Estimates from a network trained on simulations for known or invented materials:

[ML-HSEsol] SnCu8Be3Te12 [P1]: D_calc = 6.2 g/cm^3
[ML-r2SCAN] TiK2TeO6 [R3], 300 K: median group velocity of heat-carrying phonons = 3.1 km/s
[ML-r2SCAN] Sc3V2Nb [P4/mmm] (remark: probably metallic, and in good metals electrons carry most of the heat): κ_L,min = 0.8 W/m·K
[ML-r2SCAN] Ga16Ni3Sc4 [P4/mmm]: ρ_0λ along the best axis = 19 ×10⁻¹⁶ Ω m²
[ML-r2SCAN] MoHo6S12 [R-3], 300 K: C_v-weighted anharmonic phonon linewidth as % of frequency = 3.4
[ML-r2SCAN] Al2Au4ScY [R-3m]: ⟨ε_2^inter⟩ (800–2500 nm) = 38
[ML-r2SCAN with spin–orbit coupling] CdCs2S2 [P2_1/c]: spin splitting of the valence band = 0.0 meV
[ML-r2SCAN+rVV10] CeGa2Br6 [Pnnm]: volume = 35 Å³ per atom
[ML-r2SCAN+rVV10] PaSn2Cs3S6 [C2/m]: estimated smallest same-k valence-to-conduction gap with SOC = 1.3 eV
[ML-r2SCAN] La6Mn9In3FeRh6 [P312]: total solar absorptance of an opaque surface = 44 %
[ML-r2SCAN] Zr2HfSb [I-4]: cohesive energy E_c = 5.6 eV atom⁻¹
[ML-r2SCAN] RuBaF6 [C2]: vibrational Helmholtz free energy at 200 K = 30 meV atom⁻¹